According to ML-r²SCAN shifted to the HSE06 gap, Sr24In8P3N21 [P21/c] has an efficiency of an ideal solar cell 0.5 μm thick by direct absorption of 25.5 %. At the ML-r²SCAN+rVV10 shifted to the HSE06 gap level, GdLi₂N₃Si [C2/m] shows an efficiency of an ideal solar cell 0.5 μm thick by direct absorption of 1.0 %. At the ML-r²SCAN shifted to the HSE06 gap+SOC level, CaPb₄S₅ [Immm] shows an efficiency of an ideal solar cell 0.5 μm thick by direct absorption of 23.7 %. According to ML-r²SCAN shifted to the HSE06 gap+SOC, PbAl2Si2O8 [C2/c] has an efficiency of an ideal solar cell 0.5 μm thick by direct absorption of 0.1 %.